Estimated by a model fitted to DFT

We ran ML-predicted HSE06 on a complex of an interstitial N atom and an interstitial K atom (N_i–K_i) in m-hafnium oxide (remark: shallow levels aren't counted) and found that its transition level ε(0/2-) measured from the VBM is 3.45 eV. We ran estimated HSE06 on a complex of an interstitial Li atom and a vacancy on the Ge sublattice (Li_i–V_Ge) in zincblende SiGe (F-43m) (ordered mixed crystal) (remark: shallow levels aren't counted) and found that its transition level ε(0/-) measured from the VBM is 0.35 eV. We ran surrogate HSE06 on a complex of a Si-for-N substitution and a Sc-for-Ga substitution (Si_N–Sc_Ga) in wurtzite gallium nitride (remark: shallow levels aren't counted) and found that its transition level ε(+/0) measured from the VBM is 1.15 eV. We ran estimated HSE06 on a complex of a Sr-for-W substitution and a Sn-for-W substitution (Sr_W–Sn_W) in tungstenite (tungsten disulfide) (P6_3/mmc) (remark: shallow levels aren't counted) and found that its transition level ε(0/-) measured from the VBM is 0.29 eV.